Predictions of a model fitted to DFT for materials that may not exist.

| compound | space group | case | method | lattice contribution to the thermal conductivity [W/(m K)] |
|---|---|---|---|---|
| GaTlAs$_2$ | No. 115 | at 300 K | ML-DFT (r2SCAN) | 8.1 |
| BaCaFeF$_7$ | No. 13 | at 300 K | ML-r2SCAN+U | 0.99 |
| SrLaMnN$_2$S | No. 63 | at 300 K | ML-DFT (r2SCAN) | 4.7 |
| MgCdZr$_2$As$_4$ | No. 82 | at 300 K | ML-DFT (r2SCAN) | 4.6 |
| Tb$_2$Se$_4$O$_{11}$ | No. 15 | at 300 K | ML-DFT (r2SCAN) | 1.94 |
| K$_2$ZrGeTe$_8$ | No. 5 | at 300 K | ML-r2SCAN+rVV10 | 0.47 |
| Mn$_2$Bi$_2$O$_7$ | No. 227 | at 300 K | ML-r2SCAN+U | 1.92 |
| MgCdTe$_2$ | No. 122 | at 300 K | ML-r2SCAN+rVV10 | 4.6 |